{"formula": "CaLiB10", "sg": "Cmmm, #65", "case": "neutral Li-site vacancy, Li-rich", "xc": "ML-r2SCAN meta-GGA", "ΔE_f [eV]": 1.73}
{"formula": "Sn2NiCu3YO6", "sg": "P4/mmm, #123", "xc": "ML-HSE06 hybrid DFT", "estimated electronic band gap [eV]": 0.51}
{"formula": "BP", "sg": "P-1", "case": "B on P's site", "xc": "ML-HSE06 hybrid DFT", "remark": "further charges may be stable", "charge-state transition level (0/-1) referenced to the VBM [eV]": 0.44}
{"formula": "rhenium (0001)/Pb-terminated lead titanate (100) interface", "xc": "ML-r2SCAN+rVV10 with HSE06 band edges", "n-type barrier height [eV]": 0.89}